Hg3O2Cl2 in P21/c; ML-r2SCANh; electronic permittivity 4.97
LaRbGeSe4 in P2_1; ML-r2SCAN and r2SCAN+rVV10; electronic permittivity 5.20
Ge3SiS8 in P-4m2; ML-r²SCAN; electronic permittivity 5.60
HfGe2O6 in C2/c; ML-r²SCAN; electronic permittivity 3.24
Au2Al2Se3S in Pnnm; ML-HSE06; electronic permittivity 6.12
GaZn3AgS5 in P1; ML-HSE06; electronic permittivity 5.42
IrTlSr3O6 in R-3c; ML-r²SCAN; electronic permittivity 6.04
Ba2Ta2O7 in C2/c; ML-r²SCAN; electronic permittivity by r2SCAN 3.32